Estimates, from a fitted model

For each compound: ML-estimated temperature of fusion [K]; ML-estimated nanoindentation hardness [GPa]; ML-estimated volume per atom [Å³/atom]
MnNa2Cl6 = 600 0.92 24
CaGe4 = 890 4.44 21
TlMnCl3 = 780 0.51 25
K3BiCl6 = 760 0.50 30
La4As3 = 2100 3.78 28
LiBr0.28I0.72 = 750 0.306 26
ordered Ga0.75Al1.25O3 = 2000 18.4 9.2
Sm9Y2Sb3C2O16 = 2000 6.2 16.6
Ag2Si2O5 = 1100 4.69 13.5
As6Li2P2Zn11 = 1300 3.55 18.8
Sc0.9Zr0.1B1.99 = 2600 19.7 10.2
Zn22Pt = 830 2.62 14.9
TmAl10Fe2 (Cmcm) = 1400 5.8 15.5
Au5O5Br (Pmn21) = 890 2.61 16.1
Re0.99W0.01SeTe = 1600 3.77 23
TmLi4 = 550 0.291 24
ScInRe = 1800 5.0 19.3
ordered Hg0.5Zn0.5 = 430 0.445 18.9
Li5Te3 = 1300 1.35 23
I4Pb = 520 0.487 44
BiPbI4Br = 660 0.52 41
PtTeBrCl = 770 1.28 25
Pb2NaO = 830 1.01 23
K2In3 = 780 1.16 34
NaEr2 = 1000 0.68 33
Br3N = 250 0.56 30
CrAuO2 = 2000 8.3 12.0
Ta6N5 = 2800 21.4 11.5
HfNb12 = 2500 1.68 18.4
Re7P3 = 2300 12.3 13.7
RbBaBr3 = 990 0.249 39
GdRb7CdBr12 = 890 0.471 38